Approximate values from a learned model for real and hypothetical materials (not simulated directly):

an ML model of a dielectric-dependent hybrid with spin–orbit coupling run on β-Ga1.5Al0.5O3/β-Ga0.75Al1.25O3 interface, coherently strained to (010)-oriented β-AlIn0.25Ga0.75O3 (remark: this method failed a lab check) finished: valence band offset (first layer relative to the second layer) = 0.1 eV